Estimates for ideal, clean interfaces

pyrochlore Bi₂Ru₂O₇(110)/monoclinic Nb₂Se₃(101̄)
functional: estimated r2SCAN+rVV10
work of separation (WoS): 1.3 J m-2